Surrogate-model predictions

Task: estimate the ML-estimated HSE06 result for a nearest-neighbor pair of interstitial F and interstitial Cr in germanium.
Answer: binding energy with the Fermi level at mid-gap 0.69 eV

Q: What does ML-predicted HSE06 give for the B_In-F_P complex in zinc-blende InP (remark: shallow levels aren't counted)?
A: The +2/0 charge-state transition energy above the VBM is 0.98 eV.

Q: What does estimated HSE06 give for Pt on C's site next to interstitial O in diamond (remark: shallow levels aren't counted)?
A: The energy of the +1/0 transition above the valence band top is 1.17 eV.

Q: What does ML-estimated HSE06 give for the nearest-neighbour pair of the O monovacancy and B occupying one Hf site in monoclinic HfO2 (remark: shallow levels aren't counted)?
A: The (+2/+1) level measured from the valence band maximum is 0.63 eV.

Task: estimate the surrogate HSE06 result for the Be_Ti-Hf_Ti complex in antiferrodistortive SrTiO3 (remark: shallow levels aren't counted).
Answer: (0/-2) level measured from the valence band maximum 0.9 eV

Task: estimate the ML-estimated HSE06 result for one Cd atom in place of a host Zn atom adjacent to the Y_In substitutional defect in InGaZnO4 [P2/m] (an ordered alloy).
Answer: binding energy (attraction positive) for Cd_Zn(0) + Y_In(0) → Cd_Zn–Y_In(0) 0.05 eV

Q: What does ML-predicted HSE06 give for tungsten at a zirconium site paired with a copper interstitial in m-ZrO2?
A: The energy released by the reaction W_Zr(+2) + Cu_i(+2) → W_Zr–Cu_i(+4) is -0.53 eV.

Task: estimate the ML-estimated HSE06 result for the Li_i-N_i complex in zinc-blende CdTe (remark: shallow levels aren't counted).
Answer: ε(+2/+1) − E_V 0.08 eV

Q: What does estimated HSE06 give for Cu(i) with charge +2 in GaAs (zinc-blende)?
A: The energy barrier for diffusion (excluding formation) is 0.45 eV.

Q: What does ML-estimated HSE06 give for the first-neighbour pair formed by substitutional N on the O site and Cl substituting for O in ceria (CeO2) [Fm-3m]?
A: The association energy for Cl_O(+3) + N_O(+5) → Cl_O–N_O(+8) is -0.23 eV.

Task: estimate the ML-estimated HSE06 result for the V_Si defect and Hf substituting for Si side by side in β-Si3N4 (remark: shallow levels aren't counted).
Answer: E_C − ε(-2/-3) 2.66 eV

Task: estimate the ML-estimated DFT-HSE06 result for substitutional yttrium on the lanthanum site adjacent to vanadium in an interstitial position in hexagonal La2O3 (remark: shallow levels aren't counted).
Answer: transition level ε(+4/+3) measured from the VBM 1.06 eV